# Learned estimates of DFT results

| Crystal | Space group | System | Theory | Result |
|---|---|---|---|---|
| lanthanum cobalt indium oxide LaCoInO5 | C2/c | - | ML-r2SCAN+U | largest phonon DOS gap 46 1/cm |
| S1 Sc6 Si2 Te3 | P4/mmm | - | ML-r2SCAN+rVV10 | interband imaginary permittivity ε″ at 1.5 eV 13 |
| Au5 In7 Sr9 Te9 | P3m1 | - | ML-r²SCAN | imaginary part of the dielectric function at 633 nm 6 |
| As3 B4 O2 Sc6 Te3 Ti10 | C2/m | - | ML-r²SCAN | Fermi velocity v_F (rms) 2.2 ×10⁵ m/s |
| Dy2Au2Sn intermetallic | P4_2/mnm | - | ML-r²SCAN | minimum plasma frequency 2.6 eV |
| Ba10 Cu1 Mg4 O30 W5 | C2/m | - | ML-r²SCAN | splitting between the top valence band and the next same-spin band 0.49 eV |
| lithium barium fluoride Li2BaF4 | R-3 | - | ML-r²SCAN | effective hole mass along the crystallographic c axis 9 m_e |
| Fe3 Mg1 O12 P3 | P1 | calculated at 300 K | ML-r2SCAN+U | κ_L 4 W m⁻¹ K⁻¹ |
| Be4 P4 Si1 | P-42m | - | ML-r2SCAN+rVV10 and r2SCAN | maximum polar-mode LO frequency ω_LO 658 1/cm |
| scandium palladium arsenide Sc2PdAs2 | P4/mbm | - | ML-r²SCAN | absorption cross section per particle volume (C_abs/V) for a small sphere immersed in water, 700 to 1350 nm 5.4 μm²/μm³ |
| magnesium titanium nitride Mg2Ti5N4 | P-3m1 | - | ML-r²SCAN | cohesive energy (E_coh) 5.7 eV atom⁻¹ |
| barium terbium nickel sulfide BaTb2NiS5 | Immm | calculated at 300 K | ML-r2SCAN+U | four-phonon percentage of the total scattering rate of heat-carrying phonons 14 |